The following values are all machine-learning estimates of the named functional's results, rather than calculations or measurements. Some random noise has been added.

Our surrogate HSE06 estimate of the association energy (energy released on pairing, with all species neutral) for the nearest-neighbour configuration of an interstitial Cr atom and the Hf_i defect in monoclinic ZrO2 is 0.0 eV.
Evaluating the pair stabilization energy (energy saved by combining two neutral defects into a neutral complex) for bulk 2H-WSe2 containing the Ta interstitial and substitutional As on the Se site as nearest neighbours with surrogate HSE06 gives 2.1 eV.
Surrogate HSE06 predicts the neutral binding energy (referenced to the two isolated neutral defects, positive if pairing is favoured) for the Au interstitial paired with a single Pt interstitial at nearest-neighbour distance in AlN (P63mc) to be 3.61 eV.
Next is a pair of adjacent defects in polar orthorhombic HfO2 comprising F at a site normally held by O and Se at a site normally held by O, where surrogate HSE06 puts the binding energy (separated minus paired, all defects neutral) at about -0.3 eV.
The neutral-pair binding energy that surrogate HSE06 assigns to the Ru_Al substitutional defect as a nearest neighbour of interstitial Al in α-Al2O3 is 3.6 eV.
Within the surrogate HSE06 approximation, the neutral-pair binding energy for Co at an interstitial site in the first coordination shell of substitutional Cl on the O site in SnO takes the value 0.7 eV.
